Estimated by a model fitted to DFT

{"compound": "Mo3B2(201) (P4/mbm) grown on NdSe(100) (Fm-3m)", "method": "estimated r2SCAN+rVV10", "work of interfacial separation [J/m²]": 2.2}
{"compound": "Fm-3m Rb2O(110) on P212121 BeO2H2(001)", "method": "estimated r2SCAN+rVV10", "work of interfacial separation [J/m²]": 1.3}